Machine-learning estimates, not calculations

| Crystal | Space group | Case | Functional | Migration barrier [eV] |
|---|---|---|---|---|
| Ge | Fd-3m | Si migration by the vacancy mechanism, diamond-cubic, on Ge's site, paired with a vacancy of Ge, charge -1 | ML-predicted DFT-HSE06 | 1.06 |
| SnO | P4/nmm | Fe migration by the interstitial mechanism, tetragonal, charge +3 | ML-estimated DFT-r2SCAN | 0.79 |
| orthorhombic HfO$_{2}$ | Pca2$_{1}$, no. 29 | oxygen-vacancy-assisted migration of oxygen-site bromine, polar orthorhombic, 1+ charge state | ML-estimated DFT-HSE06 | 2.97 |
| orthorhombic TiSi$_{2}$ | Fddd, no. 70 | interstitial fluorine (F$_{i}$) diffusion, C54 | ML-predicted DFT-r2SCAN | 0.81 |
| hexagonal Si$_{3}$N$_{4}$ | P6$_{3}$/m, no. 176 | nitrogen-vacancy-assisted migration of nitrogen-site carbon, β-phase, neutral charge state | surrogate DFT-r2SCAN | 4.98 |
| cubic In$_{2}$O$_{3}$ | Ia$\bar{3}$, no. 206 | interstitial palladium (Pd$_{i}$) diffusion, bixbyite, 3+ charge state | ML-DFT-r2SCAN | 1.22 |
| GaP | F-43m | Sn migration by the interstitial mechanism, zinc-blende, charge 0 | estimated DFT-r2SCAN | 0.88 |
| cubic Sc$_{2}$O$_{3}$ | Ia$\bar{3}$, no. 206 | interstitial molybdenum (Mo$_{i}$) diffusion, bixbyite, neutral charge state | estimated DFT-r2SCAN | 1.94 |